Estimates, from a fitted model

Columns: ML-estimated Debye temperature Θ_D [K]; ML-estimated highest Raman-active frequency [meV]
CuFeLu: 252 30.6
SnCd3S5 (Pnma, #62): 224 43.8
YNa3P2: 384 33.4
Mo0.25Zr0.75: 212 27.3
BP0.966Sb0.034: 917 101
CrAu8: 159 20.0
Ce3Si2: 228 36.2
Pd0.25Al0.75: 435 46.2
Ta0.98Zr0.02: 256 22.7
Bi2Zn2Yb (P-3m1, #164): 164 20.5
F: 157 137
PbHfSr: 186 19.3
Cu4LuB: 318 64.4
LaAs2Ir3: 267 32.0
Cu2Si3B: 498 76.6
CrSCl0.04Br0.96: 244 47.1
CaMgGe2N4: 565 101
InPt2Li (Fm-3m, #225): 247 43.3
SrRhGe: 238 29.3
Ni45Co5Mn39.22In10.78: 352 35.2
AgLu(TeO4)2: 339 101
TbSbS: 263 32.7
Ga2Mg3Si6O18: 687 138
Mn2.66Ni4RhB2: 422 69.0